Neural-network predictions for real and hypothetical materials

With ML-r2SCAN, we obtain for SrMgGeO4 [P63] an ε_inf of 2.88.
Calculations on SrCeP2 [I41/amd] with ML-r2SCAN yield an ε_inf of 13.5.
Calculations on CuGa2O3(OH) [P21/m] with ML-r2SCAN yield an electronic part of the relative permittivity at the r²SCAN level of 4.28.
With ML-r2SCAN, we obtain for Be2ZnCdSn4P8 [P212121] an ε_inf of 10.4.
With ML-HSE06, we obtain for PrOBr (praseodymium oxybromide) [P4/nmm] an ε_inf of 4.09.
Calculations on ZnGa2O4 (zinc gallate) [I-4] with ML-r²SCANh yield an ε_inf of 3.26.
Calculations on PbSbF7 [P-1] with ML-HSE06 yield an ε_inf of 2.57.
With ML-r²SCAN+U, we obtain for Gd4Fe3CoTeO15 [P-4] an ε_inf of 5.22.